# Values estimated by a neural network for possibly hypothetical materials

We ran ML-r2SCANh on MgAs₆WO₁₃ (space group P3) and found that its electronic dielectric constant is 3.69.
When La₂MgAu₂O₁₀ (space group P2₁) is calculated with ML-r2SCAN0, the electronic dielectric constant is 4.63.
When Zn₁₅Bi₂O₁₄F₈ (space group P3m1) is calculated with ML-r2SCAN, the electronic dielectric constant is 3.82.
When Cs₂GeTe₃O₁₂ (space group R-3m) is calculated with ML-r2SCAN, the ε_elec from r2SCAN is 3.81.